Within ML-r2SCAN, orthorhombic zirconium tin oxide (Zr3SnO8) (space group Fmm2, No. 42) is found to have a hole mass of 2.91 m_e.

Within ML-r²SCAN+rVV10, monoclinic CuAsTe (space group C2/m, No. 12) is found to have a shear modulus of 13.7 GPa.

F substituting for O in scheelite ZrGeO4 was studied in ML-r²SCAN with HSE06 band edges (remark: further charges may be stable), where its transition level above valence band (+1/0) equals 4.81 eV.

Within ML-r2SCAN, orthorhombic intermetallic Sc2PtAuGa4 (space group Amm2, No. 38) is found to have a predicted band gap of 0.00 eV.

Within ML-r²SCAN+rVV10, monoclinic sodium lithium zinc oxide (Na6Li6ZnO7) (space group P21, No. 4) is found to have a bulk modulus of 71 GPa.

tetragonal tantalum cobalt aluminum antimonide (Ta2Co2AlSb) (space group I-42d, No. 122) was studied in ML-r2SCAN, where its static dielectric constant equals 30.2.

the MgAs4(100) [P41212]/LaScO3(100) [Pnma] interface was studied in ML-r²SCAN+rVV10 (remark: this method failed a lab check), where its work of separation equals 0.82 J/m².

Nb3Pt on a SiGe(110) substrate was studied in ML-r2SCAN, where its interface energy equals 0.48 J/m².

Within ML-r²SCAN+rVV10, a-Ti–Al–Sc–Hf–O (25.3 at.% Ti, 4.8 at.% Al, 2.8 at.% Sc, 1.7 at.% Hf and 65.4 at.% O) (remark: a learned potential made the glass) is found to have a formation energy of -3.36 eV/atom.

Within ML-r²SCAN+rVV10 with HSE06 band edges, a film of Cu2ZnGeTe4(001) [I-4] on Ba2TiSi2O8(110) [P4bm] is found to have a valence offset (film less substrate) of 3.66 eV.

Within ML-r2SCAN, the (001) surface plane of tetragonal calcium technetium iron germanide (CaTcFeGe2) (space group I-4m2, No. 119) is found to have a work function of 2.33 eV.

Within ML-r2SCAN, monoclinic cesium sodium protactinium oxide (Cs2NaPaO4) (space group P2/m, No. 10) is found to have a hole mass of 2.41 m_e.

Within ML-r²SCAN+rVV10, Cu3Sb2 (space group Cm) is found to have a predicted band gap of 0.00 eV.

Within ML-r2SCAN, MgZnMo2IrPtAu2 (space group I4/mmm) is found to have a formation energy of -0.26 eV per atom.

Within ML-r²SCAN+rVV10 with HSE06 band edges, a film of MgB7(011) [Imma] on Ba2OTe(001) [P4/nmm] is found to have a valence offset (film less substrate) of 0.65 eV.

Within ML-r²SCAN+rVV10 with HSE06 band edges, NbTe2(10-1) [C2/m] on Sr3GaN3(0001) [P63/m] (remark: this method failed a lab check) is found to have an electron barrier of 0.53 eV.

Within ML-HSE06 + SOC, Al0.75Ga0.25As0.1875P0.8125/Ga0.1875Al0.8125P grown on Al0.5625Ga0.4375P(001) (remark: this method failed a lab check) is found to have an electron barrier from the first layer into the second of -0.05 eV.

In(101) on Ti2N(111) (anti-rutile structure) was studied in ML-r²SCAN+rVV10 (remark: this method failed a lab check), where its work of separation equals 1.85 J/m².

a-Ta–Zr–Hf–O (14 at.% Ta, 10.5 at.% Zr, 6.5 at.% Hf and 69 at.% O) was studied in ML-r²SCAN+rVV10 (remark: a learned potential made the glass), where its Young's modulus equals 117 GPa.

Within an ML model of a dielectric-dependent hybrid + SOC, KNbO3/NaTaO3 grown on Ba0.5Pb0.5Hf0.25Sn0.75O3(001) (remark: this method failed a lab check) is found to have an electron barrier from the first layer into the second of 0.82 eV.

Within ML-HSE06, rhombohedral H3SbO3 (space group R3, No. 146) is found to have a predicted band gap of 5.02 eV.

Within ML-HSE06 + SOC, In0.4375Ga0.5625P0.3125Sb0.6875/InP on InP(110) (remark: this method failed a lab check) is found to have an electron barrier from the first layer into the second of -0.24 eV.

Within ML-r²SCAN with HSE06's shift, amorphous Co70Zr30 oxide (remark: a learned potential made the glass; this method failed a lab check) is found to have a predicted Tauc gap of 3.97 eV.

Within ML-r²SCAN+rVV10, the SnS2(0001) [P-3m1]/InP(110) [F-43m] interface (remark: this method failed a lab check) is found to have a work of separation of 0.24 J/m².